Approximate values: calculated results with some random noise added.

For CdBr2 on MoSi2N4, the conduction band offset (top layer relative to the bottom layer) at the approximate r2SCAN+rVV10 with HSE06 band edges level of theory is 0.0 eV.
For reference, the approximate r2SCAN+rVV10 with HSE06 band edges conduction band offset (top layer relative to the bottom layer) for a LaOBr/arsenene heterobilayer is 0.88 eV.
For the conduction band offset (top layer relative to the bottom layer) of a BiBrTe/arsenene heterobilayer, approximate r2SCAN+rVV10 with HSE06 band edges yields about -0.64 eV.
In this work, the conduction band offset (top layer relative to the bottom layer) for a BiTeCl/WTe2 heterobilayer (remark: unreliable, as it has next to no gap) at the approximate r2SCAN+rVV10 with HSE06 band edges level is -2.1 eV.
Approximate r2SCAN+rVV10 with HSE06 band edges predicts the conduction band offset (top layer relative to the bottom layer) for a LaOBr/Bi2Se3 heterobilayer to be 3.68 eV.
With the approximate r2SCAN+rVV10 with HSE06 band edges functional, the conduction band offset (top layer relative to the bottom layer) for Ca(OH)2 on MoS2 works out to about 3.19 eV.
Here the conduction band offset (top layer relative to the bottom layer) for a ZrNCl/phosphorene heterobilayer is given by approximate r2SCAN+rVV10 with HSE06 band edges as about -0.7 eV.
We consider an InSe/ZrSe2 heterobilayer, for which the approximate r2SCAN+rVV10 with HSE06 band edges conduction band offset (top layer relative to the bottom layer) is about 0.5 eV.
When a SnS2/WSeTe heterobilayer (remark: unreliable, as it has next to no gap) is treated with approximate r2SCAN+rVV10 with HSE06 band edges, the conduction band offset (top layer relative to the bottom layer) is -1.63 eV.
Our approximate r2SCAN+rVV10 with HSE06 band edges estimate of the conduction band offset (top layer relative to the bottom layer) for Mo0.5W0.5S2 on PtSe2 is 0.57 eV.
For a system consisting of a PtSe2/WS2 heterobilayer, the approximate r2SCAN+rVV10 with HSE06 band edges conduction band offset (top layer relative to the bottom layer) is 0.2 eV.
